Surrogate-model predictions

{"compound": "Fm-3m DyH2(111) on P63/mmc WSe2(0001)", "method": "ML-predicted r2SCAN+rVV10", "remark": "this method failed a lab check: work of separation", "work of separation [J/m^2]": 0.63}
{"compound": "Fm-3m CaS(100) on R-3m TlErS2(0001)", "method": "ML-predicted r2SCAN+rVV10", "work of separation [J/m^2]": 0.22}
{"compound": "orthorhombic Ag₂BaSnS₄ (010) grown on trigonal SrZn₂P₂ (0001)", "method": "ML-predicted r2SCAN+rVV10", "work of separation [J/m^2]": 0.52}
{"compound": "scandium nitride (001) with a rhodium (111) overlayer", "method": "ML-predicted r2SCAN+rVV10", "remark": "this method failed its lab check", "work of separation [J/m^2]": 2.46}
{"compound": "calcium titanate (100) with a zirconium (0001) overlayer", "method": "ML-predicted r2SCAN+rVV10", "remark": "this method failed a lab check: a work of adhesion's change between two substrates", "work of separation [J/m^2]": 2.37}
{"compound": "I23 Bi12SiO20(110) on Fm-3m RbI(110)", "method": "ML-predicted r2SCAN+rVV10", "work of separation [J/m^2]": 0.56}
{"compound": "cubic tantalum nitride (100) grown on monoclinic CuNbO₃ (110)", "method": "ML-predicted r2SCAN+rVV10", "remark": "this method failed a lab check: work of separation", "work of separation [J/m^2]": 1.6}
{"compound": "hexagonal palladium silicide (112̄1) grown on rhombohedral La₄Ti₃O₁₂ (011̄2)", "method": "ML-predicted r2SCAN+rVV10", "remark": "this method failed a lab check: work of separation", "work of separation [J/m^2]": 1.35}
{"compound": "NiAs-type rhodium monotelluride (101̄0) grown on tetragonal tetrapalladium sulfide (100)", "method": "ML-predicted r2SCAN+rVV10", "work of separation [J/m^2]": 2.03}
{"compound": "hexagonal YCu₅ (101̄0) grown on tetragonal molybdenum dioxide (100)", "method": "ML-predicted r2SCAN+rVV10", "work of separation [J/m^2]": 2.63}
{"compound": "B-terminated zirconium diboride (0001) with a zinc (0001) overlayer", "method": "ML-predicted r2SCAN+rVV10", "remark": "this method has passed no lab check, and failed one on pairs that react", "work of separation [J/m^2]": 2.57}
{"compound": "cubic iron (110) grown on trigonal hafnium disulfide (0001)", "method": "ML-predicted r2SCAN+rVV10", "remark": "this method failed a lab check: work of separation", "work of separation [J/m^2]": 1.27}
{"compound": "vanadium monoboride (111) with an yttrium (0001) overlayer", "method": "ML-predicted r2SCAN+rVV10", "remark": "this method has passed no lab check, and failed one on pairs that react", "work of separation [J/m^2]": 3.52}
{"compound": "Cmcm SrSn(010) on Pm-3m TmTl(100)", "method": "ML-predicted r2SCAN+rVV10", "work of separation [J/m^2]": 1.32}
{"compound": "tetragonal Y₂BiO₂ (001) grown on cubic calcium oxide (100)", "method": "ML-predicted r2SCAN+rVV10", "remark": "this method failed a lab check: work of separation", "work of separation [J/m^2]": 0.49}
{"compound": "cubic silicon (110) grown on rhombohedral Bi₂Te₂S (0001)", "method": "ML-predicted r2SCAN+rVV10", "work of separation [J/m^2]": 0.38}